Estimated by a model fitted to DFT

Compound & Theory & Remark & Result \\
\hline
titanium ditelluride (0001) (P$\bar{3}$m1) on an indium(101) (I4/mmm) substrate & ML-r²SCAN+rVV10 & - & work of separation per unit area 0.56 J/m^2 \\
zinc aluminate (110) (Fd$\bar{3}$m) on a bismuth ferrite (11$\bar{2}$0) (R3c) substrate & ML-r²SCAN+rVV10 & - & work of separation per unit area 3.39 J/m^2 \\
hafnium oxide (010) (Pbca) on an OsAl$_2$(001) (I4/mmm) substrate & ML-r²SCAN+rVV10 & - & work of separation per unit area 2.46 J/m^2 \\
barium metaplumbate (100) (Imma) on a NbRuSb(110) (F$\bar{4}$3m) substrate & ML-r²SCAN+rVV10 & - & work of separation per unit area 3.75 J/m^2 \\
iron diphosphide (101) (Pnnm) on a magnesium aluminate (100) (Fd$\bar{3}$m) substrate & ML-r²SCAN+rVV10 & - & work of separation per unit area 1.77 J/m^2 \\
molybdenum phosphide (10$\bar{1}$1) (P$\bar{6}$m2) on a niobium diboride (10$\bar{1}$1) (P6/mmm) substrate & ML-r²SCAN+rVV10 & - & work of separation per unit area 4.18 J/m^2 \\
Si-terminated ruthenium monosilicide (111) covered by cobalt(0001) & ML-r²SCAN+rVV10 & this method has passed no lab check, and failed one on pairs that react & interface separation energy 3.77 J/m^2 \\
zirconium pentatelluride (010) (Cmcm) on a tin selenide (100) (Pnma) substrate & ML-r²SCAN+rVV10 & this method failed a lab check: work of separation & work of separation per unit area 0.27 J/m^2 \\
ditungsten boride (101) covered by tungsten(110) & ML-r²SCAN+rVV10 & this method has passed no lab check, and failed one on pairs that react & interface separation energy 5.7 J/m^2 \\
SrAg$_5$(10$\bar{1}$0) (P6/mmm) on a holmium monosulfide (100) (Fm$\bar{3}$m) substrate & ML-r²SCAN+rVV10 & - & work of separation per unit area 1.34 J/m^2 \\
C2/m CoGe(001) on I41/amd BaCu2O2(001) & ML-r²SCAN+rVV10 & this method failed a lab check: work of separation & work of separation per unit area 2.23 J/m^2 \\
yttrium disilicide (10$\bar{1}$1) (P6/mmm) on a LaRu$_2$(110) (Fd$\bar{3}$m) substrate & ML-r²SCAN+rVV10 & - & work of separation per unit area 3.52 J/m^2 \\
anatase-type titanium dioxide (001) covered by rhodium(111) & ML-r²SCAN+rVV10 & this method failed a lab check: a work of adhesion's change between two substrates & interface separation energy 1.51 J/m^2 \\
I4/mcm TiSb2(101) on Pm-3m TmIn3(110) & ML-r²SCAN+rVV10 & - & work of separation per unit area 1.74 J/m^2 \\
Ru$_4$Si$_3$(001) (Pnma) on an YGe$_3$(001) (Cmcm) substrate & ML-r²SCAN+rVV10 & - & work of separation per unit area 2.79 J/m^2 \\
LuIr$_2$(110) (Fd$\bar{3}$m) on a Ti$_3$B$_4$(001) (Immm) substrate & ML-r²SCAN+rVV10 & - & work of separation per unit area 4.61 J/m^2 \\
iron(110) (Im$\bar{3}$m) on a terbium oxytelluride (103) (I4/mmm) substrate & ML-r²SCAN+rVV10 & this method failed a lab check: work of separation & work of separation per unit area 1.77 J/m^2 \\
potassium iodide (100) (Fm$\bar{3}$m) on a calcium fluoride (110) (Fm$\bar{3}$m) substrate & ML-r²SCAN+rVV10 & - & work of separation per unit area 0.28 J/m^2 \\
yttrium dihydride (111) (Fm$\bar{3}$m) on a NbIr(101) (P4/mmm) substrate & ML-r²SCAN+rVV10 & - & work of separation per unit area 2.57 J/m^2 \\
AlInP$_2$(112) (P$\bar{4}$m2) [zincblende (110)] on a KSmS$_2$(10$\bar{1}$4) (R$\bar{3}$m) substrate & ML-r²SCAN+rVV10 & - & work of separation per unit area 0.65 J/m^2 \\
P63/mmc Tm(0001) on P6/mmm YB2(10-11) & ML-r²SCAN+rVV10 & - & work of separation per unit area 2.72 J/m^2 \\
C2/m NbTe2(20-1) on Pm-3m ScPd3(111) & ML-r²SCAN+rVV10 & - & work of separation per unit area 1.62 J/m^2 \\
zirconium disilicide (021) (Cmcm) on a strontium(10$\bar{1}$0) (P6$_3$/mmc) substrate & ML-r²SCAN+rVV10 & - & work of separation per unit area 1.94 J/m^2 \\
bismuth oxyfluoride (001) (P4/nmm) on an aluminum phosphide (110) (F$\bar{4}$3m) substrate & ML-r²SCAN+rVV10 & - & work of separation per unit area 1.17 J/m^2 \\
Pm-3m TiTc(110) on I-42d CdGeAs2(101) & ML-r²SCAN+rVV10 & this method failed a lab check: work of separation & work of separation per unit area 2.62 J/m^2 \\
LaPb$_3$(100) (Pm$\bar{3}$m) on a cobalt monosilicide (100) (P2$_1$3) substrate & ML-r²SCAN+rVV10 & - & work of separation per unit area 2.15 J/m^2 \\
Ti$_2$AlN(0001) (P6$_3$/mmc) on a TiTc(111) (Pm$\bar{3}$m) substrate & ML-r²SCAN+rVV10 & - & work of separation per unit area 4.82 J/m^2 \\
Pm-3n W(100) on R-3m RbHoSe2(0001) & ML-r²SCAN+rVV10 & this method failed a lab check: work of separation & work of separation per unit area 0.39 J/m^2 \\
tin niobate (001) (C2/c) on a tin dioxide (101) (P4$_2$/mnm) substrate & ML-r²SCAN+rVV10 & - & work of separation per unit area 1.7 J/m^2 \\
VIr$_3$(110) (Pm$\bar{3}$m) on an yttrium oxyfluoride (0001) (R$\bar{3}$m) substrate & ML-r²SCAN+rVV10 & this method failed a lab check: work of separation & work of separation per unit area 0.7 J/m^2 \\
Y$_4$C$_5$(110) (Pbam) on a tungsten carbide (10$\bar{1}$1) (P$\bar{6}$m2) substrate & ML-r²SCAN+rVV10 & - & work of separation per unit area 3.1 J/m^2 \\
I4/mcm W2B(101) on Pnma Cr3C2(001) & ML-r²SCAN+rVV10 & - & work of separation per unit area 5.35 J/m^2 \\